Approximate values from a learned model for known or invented materials (not calculations):

monolayer MoSSe (S side down) on PtTe
functional: ML-r2SCAN+rVV10
work of adhesion W_adh for rigid separation: 0.34 J/m^2

PtSe₂ monolayer/Au (100)
functional: ML-r2SCAN+rVV10
work of adhesion W_adh for rigid separation: 0.90 J/m^2

WSSe monolayer (Se side down)/Sb (011̄2)
functional: ML-r2SCAN+rVV10
work of adhesion W_adh for rigid separation: 0.35 J/m^2

MoSSe monolayer (Se side down)/Cu₃Au (111)
functional: ML-r2SCAN+rVV10
work of adhesion W_adh for rigid separation: 0.75 J/m^2

monolayer phosphorene on Cr(110)
functional: ML-r2SCAN+rVV10
work of adhesion W_adh for rigid separation: 5.05 J/m^2

α-In₂Se₃ monolayer (octahedral In down)/Pd (111)
functional: ML-r2SCAN+rVV10
work of adhesion W_adh for rigid separation: 1.64 J/m^2

WS₂ monolayer/Ru (101̄0)
functional: ML-r2SCAN+rVV10
work of adhesion W_adh for rigid separation: 1.57 J/m^2

MoTe₂ monolayer/Ta (100)
functional: ML-r2SCAN+rVV10
work of adhesion W_adh for rigid separation: 1.91 J/m^2

GeSe monolayer/CuZn (110)
functional: ML-r2SCAN+rVV10
work of adhesion W_adh for rigid separation: 1.12 J/m^2

BiOI monolayer/NbSe₂
functional: ML-r2SCAN+rVV10
work of adhesion W_adh for rigid separation: 0.24 J/m^2

monolayer WSSe (Se side down) on Ag(110)
functional: ML-r2SCAN+rVV10
work of adhesion W_adh for rigid separation: 0.67 J/m^2

SnS monolayer/Bi (011̄2)
functional: ML-r2SCAN+rVV10
work of adhesion W_adh for rigid separation: 0.43 J/m^2

ZrNCl monolayer/Fe (110)
functional: ML-r2SCAN+rVV10
work of adhesion W_adh for rigid separation: 0.44 J/m^2

WSi₂N₄ monolayer/Os (0001)
functional: ML-r2SCAN+rVV10
work of adhesion W_adh for rigid separation: 0.45 J/m^2

HfSe₂ monolayer/Ru (101̄0)
functional: ML-r2SCAN+rVV10
work of adhesion W_adh for rigid separation: 1.51 J/m^2

PtS₂ monolayer/Ru (112̄0)
functional: ML-r2SCAN+rVV10
work of adhesion W_adh for rigid separation: 4.72 J/m^2

monolayer HfSe2 on Al(111)
functional: ML-r2SCAN+rVV10
work of adhesion W_adh for rigid separation: 0.49 J/m^2

SnSe monolayer/PdTe₂
functional: ML-r2SCAN+rVV10
work of adhesion W_adh for rigid separation: 0.43 J/m^2

WS₂ monolayer/Os (101̄0)
functional: ML-r2SCAN+rVV10
work of adhesion W_adh for rigid separation: 1.58 J/m^2

monolayer arsenene on Tl(10-10)
functional: ML-r2SCAN+rVV10
work of adhesion W_adh for rigid separation: 0.42 J/m^2

WSSe monolayer (S side down)/Rh (111)
functional: ML-r2SCAN+rVV10
work of adhesion W_adh for rigid separation: 1.43 J/m^2

monolayer ZrSe3 on Cu(100)
functional: ML-r2SCAN+rVV10
work of adhesion W_adh for rigid separation: 1.57 J/m^2

MoSSe monolayer (S side down)/Au (100)
functional: ML-r2SCAN+rVV10
work of adhesion W_adh for rigid separation: 0.76 J/m^2

MoSe₂ monolayer/ZrSiS
functional: ML-r2SCAN+rVV10
work of adhesion W_adh for rigid separation: 0.30 J/m^2